Rough figures, taken from calculations and perturbed at random

According to approximate HSE06 hybrid DFT, the hydrogen–nitrogen complex (H_i–N_i) in aluminum nitride (AlN) has an association energy (H_i′ + N_i′ -> (H_i–N_i)′′, isolated defects minus complex) of -0.56 eV.